Surrogate-model predictions

4H-silicon carbide, complex of vanadium replacing Si and Be replacing C by ML-HSE06 (remark: shallow levels aren't counted) -> (0/+) charge transition level below the CBM 2.7 eV
diamond cubic silicon in Fd-3m, no. 227, Co-Hf pair (Co_{i}–Hf_{Si}) by estimated HSE06 -> E_bind (neutral defects, isolated defects minus complex) 0.19 eV
sinoite (disilicon dinitride oxide), S-Fe pair (S_{O}–Fe_{Si}) by ML-estimated HSE06 (remark: shallow levels aren't counted) -> (−/0) charge transition level above the VBM 2.26 eV
zinc-blende gallium arsenide, vacancy-mediated Cd diffusion on the Ga sublattice, q = -4 by ML-predicted r²SCAN -> migration barrier 2.05 eV
ferroelectric orthorhombic hafnium oxide, Lu-C pair (Lu_{Hf}–C_{O}) by ML-estimated HSE06 (remark: shallow levels aren't counted) -> (0/+) charge transition level above the VBM 3.17 eV
α-quartz silica, N-Li pair (N_{O}–Li_{Si}) by ML-estimated HSE06 -> E_bind (Li_{Si}[2−] + N_{O}[−] → (Li_{Si}–N_{O})[3−], isolated defects minus complex) -0.63 eV
m-zirconia, La-C pair (La_{Zr}–C_{Zr}) by ML-HSE06 -> E_bind (C_{Zr}[0] + La_{Zr}[−] → (C_{Zr}–La_{Zr})[−], isolated defects minus complex) 0.96 eV
diamond-cubic carbon, interstitial Re diffusion, q = +1 by surrogate HSE06 -> migration barrier 3.55 eV
α-quartz GeO2 in P3121, Sn on Ge's site next to Sn on Ge's site by ML-HSE06 (remark: shallow levels aren't counted) -> (0/+) charge transition level above the VBM 0.31 eV
ZB indium phosphide, Li-N pair (Li_{i}–N_{P}) by ML-predicted HSE06 -> E_bind (N_{P}[0] + Li_{i}[+] → (N_{P}–Li_{i})[+], isolated defects minus complex) 0 eV
bulk 2H-tungsten diselenide, interstitial Pd diffusion, q = 0 by ML-predicted r²SCAN -> migration barrier 1.08 eV
h-boron nitride, Cl-Ba pair (Cl_{i}–Ba_{B}) by ML-predicted HSE06 -> E_bind (neutral defects, isolated defects minus complex) 3.82 eV
zinc-blende ZnSe, O-Br pair (O_{Se}–Br_{Se}) by estimated HSE06 -> E_bind (p-type limit, E_F = E_v, isolated defects minus complex) 0.11 eV
wurtzite aluminum nitride in P6_3mc, no. 186, C-Al pair (C_{i}–Al_{N}) by estimated HSE06 (remark: shallow levels aren't counted) -> (+/2+) charge transition level above the VBM 2.99 eV
wurtzite gallium nitride, complex of a vanadium interstitial defect and W replacing Ga by ML-HSE06 (remark: shallow levels aren't counted) -> (5+/6+) charge transition level above the VBM 0.3 eV
CuAu-type In0.5Ga0.5As, Sn-Re pair (Sn_{Ga}–Re_{Ga}), an ordered alloy by ML-HSE06 -> E_bind (Re_{Ga}[+] + Sn_{Ga}[+] → (Re_{Ga}–Sn_{Ga})[2+], isolated defects minus complex) -0.22 eV